Calculated results with some random noise added

{"compound": "α-quartz SiO2", "space_group": "P3221, #154", "system": "defect pair of a fluorine interstitial and a hydrogen interstitial", "method": "approximate DFT-HSE06", "transition level above valence band (0/-2) [eV]": 6.16}
{"compound": "monoclinic HfO2", "space_group": "P21/c, #14", "system": "defect pair of a fluorine substitutional on oxygen and a tin substitutional on hafnium", "method": "approximate DFT-HSE06", "transition level above valence band (+1/-1) [eV]": 3.79}
{"compound": "beta-Ga2O3", "system": "defect pair of an aluminum substitutional on gallium and a beryllium substitutional on gallium", "method": "approximate DFT-HSE06", "transition level above valence band (0/-1) [eV]": 1.89}
{"compound": "zinc-blende SiC", "system": "defect pair of a carbon vacancy defect and a carbon vacancy defect", "method": "approximate DFT-HSE06", "transition level above valence band (+4/+3) [eV]": 0.71}